# Values estimated by a neural network for known or invented materials (not simulated directly)

ML-DFT-r2SCAN predicts that CaMgSi₂ [Pnma] has a real part of the dielectric function at 633 nm of 9.4. ML-DFT-r2SCAN gives La5Zr9Fe3O4 [Imma] a real part of the dielectric function at 633 nm of -0.1. ML-DFT-r2SCAN gives Mg₂CrTiN₄ [P2/m] a real part of the dielectric function at 633 nm of 9.4. ML-DFT-r2SCAN gives Al₂Fe₇SiC [R-3m] a real part of the dielectric function at 633 nm of 2.2. ML-DFT-r2SCAN predicts that Mn8Al2As [Fm-3m] has a real part of the dielectric function at 633 nm of 2.2. ML-r²SCAN+rVV10 gives Sr2BiAs2 [P4/mbm] a real part of the dielectric function at 633 nm of 1.9. ML-DFT-r2SCAN gives GdNi₂Hg [Pmma] a real part of the dielectric function at 633 nm of -4.3. ML-DFT-r2SCAN gives Ba₃HfNb₃N₈ [I4/m] a real part of the dielectric function at 633 nm of 7.9. ML-DFT-r2SCAN gives La2FeGa3Zn4 [P-4m2] a real part of the dielectric function at 633 nm of -2.1. ML-DFT-r2SCAN gives Ni₂GaSn [Pmmn] a real part of the dielectric function at 633 nm of -6.1. ML-r²SCAN+rVV10 gives CeHg6GeTe4S3 [Pnma] a real part of the dielectric function at 633 nm of 11.3. ML-DFT-r2SCAN gives NiBaTe₂ [P-4m2] a real part of the dielectric function at 633 nm of 2.7. ML-DFT-r2SCAN predicts that AlPdCuSn₂ [I-4m2] has a real part of the dielectric function at 633 nm of -8.2. ML-DFT-r2SCAN gives Ca6RhSb2 [P4mm] a real part of the dielectric function at 633 nm of 4.9. ML-DFT-r2SCAN predicts that CaMnTm₅ [P4/mmm] has a real part of the dielectric function at 633 nm of -4.3. ML-DFT-r2SCAN gives Sr₂Ti₃ [Cmce] a real part of the dielectric function at 633 nm of -3.4. ML-DFT-r2SCAN gives TiNbGe [P-62m] a real part of the dielectric function at 633 nm of -2.5. ML-DFT-r2SCAN gives Sr₃NiAl [P-42m] a real part of the dielectric function at 633 nm of -6.1. ML-DFT-r2SCAN predicts that SmPdRh [Pnma] has a real part of the dielectric function at 633 nm of 1.6. ML-DFT-r2SCAN predicts that La₃YIn₄ [P4/mmm] has a real part of the dielectric function at 633 nm of -4.8. ML-DFT-r2SCAN gives Ba₃Si₉Ga₂ [Immm] a real part of the dielectric function at 633 nm of 4.6. ML-DFT-r2SCAN gives Mn₇Ir₂₄W [P6₃/mmc] a real part of the dielectric function at 633 nm of -3.6. ML-DFT-r2SCAN predicts that CaRh₂Sc [Cmcm] has a real part of the dielectric function at 633 nm of -4.7. ML-DFT-r2SCAN gives SrAg₄Mg₆ [P-6m2] a real part of the dielectric function at 633 nm of -17.5.